Approximate values from a learned model for possibly hypothetical materials (not calculations):

With ML-r²SCAN+U, we obtain for CaAlCr$_5$P$_4$O$_{18}$ (space group Pmn2$_1$, orthorhombic) a hydrostatic bulk modulus of 99 GPa.